Output of a DFT surrogate for real and hypothetical materials:

Calculations on In0.25Al0.0625Ga0.6875As/In0.75Ga0.25P on GaAs(001) with ML-HSE06+SOC (remark: this method failed a lab check) yield a valence-band offset (first layer minus the second layer) of 0.5 eV.
With ML-HSE06+SOC, we obtain for GaSb/MgSe0.8125Te0.1875 on GaSb(001) (remark: this method failed a lab check) a valence-band offset (first layer minus the second layer) of 2.0 eV.
With ML-HSE06+SOC, we obtain for the GaAsSb (62.5% Sb)/HgZnSe (50% Hg) heterojunction (substrate: InP(110)) (remark: this method failed a lab check) a valence-band offset (first layer minus the second layer) of 1.0 eV.
Calculations on the HgZnTe (6.25% Hg)/GaAsSb (43.75% Sb) heterojunction (substrate: In$_{0.5}$Al$_{0.5}$As$_{0.375}$P$_{0.625}$(001)) with ML-HSE06+SOC (remark: this method failed a lab check) yield a valence-band offset (first layer minus the second layer) of -0.2 eV.
With ML-HSE06+SOC, we obtain for In0.5625Ga0.4375As0.8125Sb0.1875/Cd0.0625Mg0.9375S0.75Te0.25 on InP(001) (remark: this method failed a lab check) a valence-band offset (first layer minus the second layer) of 1.5 eV.
With ML-HSE06+SOC, we obtain for the In$_{0.5625}$Ga$_{0.4375}$As$_{0.9375}$P$_{0.0625}$/GaAsSb (50% Sb) heterojunction (substrate: AlAs(001)) (remark: this method failed a lab check) a valence-band offset (first layer minus the second layer) of -0.5 eV.
With ML-HSE06+SOC, we obtain for the In$_{0.125}$Al$_{0.875}$As$_{0.25}$Sb$_{0.75}$/InPSb (43.75% Sb) heterojunction (substrate: In$_{0.6875}$Al$_{0.3125}$As(001)) (remark: this method failed a lab check) a valence-band offset (first layer minus the second layer) of -0.1 eV.
Calculations on the In$_{0.25}$Al$_{0.25}$Ga$_{0.5}$As/GaAs heterojunction (substrate: GaP(001)) with ML-HSE06+SOC (remark: this method failed a lab check) yield a valence-band offset (first layer minus the second layer) of 0.0 eV.
With ML-HSE06+SOC, we obtain for the GeSn (12.5% Sn)/SiGe (18.75% Ge) heterojunction (substrate: Si$_{0.75}$Ge$_{0.25}$(001)) (remark: this method failed a lab check) a valence-band offset (first layer minus the second layer) of 1.1 eV.
With ML-HSE06+SOC, we obtain for the InGaAs (75% In)/InP heterojunction (substrate: In$_{0.25}$Al$_{0.75}$As(001)) (remark: this method failed a lab check) a valence-band offset (first layer minus the second layer) of 0.5 eV.
With ML-HSE06+SOC, we obtain for the In$_{0.5625}$Al$_{0.1875}$Ga$_{0.25}$As/InAsP (62.5% P) heterojunction (substrate: InP(001)) (remark: this method failed a lab check) a valence-band offset (first layer minus the second layer) of 0.1 eV.
With ML-HSE06+SOC, we obtain for the InAlP (68.75% In)/MgSSe (6.25% Se) heterojunction (substrate: GaAs(001)) (remark: this method failed a lab check) a valence-band offset (first layer minus the second layer) of 1.9 eV.
With ML-HSE06+SOC, we obtain for the InGaP (12.5% In)/GaAs heterojunction (substrate: AlP(110)) (remark: this method failed a lab check) a valence-band offset (first layer minus the second layer) of -0.7 eV.
Calculations on the AlGaAs (43.75% Al)/GaAs heterojunction (substrate: AlAs(001)) with ML-HSE06+SOC (remark: this method failed a lab check) yield a valence-band offset (first layer minus the second layer) of -0.3 eV.
With ML-HSE06+SOC, we obtain for the In$_{0.375}$Ga$_{0.625}$As$_{0.125}$Sb$_{0.875}$/In$_{0.4375}$Ga$_{0.5625}$As$_{0.5}$Sb$_{0.5}$ heterojunction (substrate: GaSb(001)) (remark: this method failed a lab check) a valence-band offset (first layer minus the second layer) of 0.3 eV.
With ML-HSE06+SOC, we obtain for the In$_{0.125}$Al$_{0.6875}$Ga$_{0.1875}$P/In$_{0.5}$Al$_{0.5}$As$_{0.5625}$P$_{0.4375}$ heterojunction (substrate: GaAs(001)) (remark: this method failed a lab check) a valence-band offset (first layer minus the second layer) of -0.4 eV.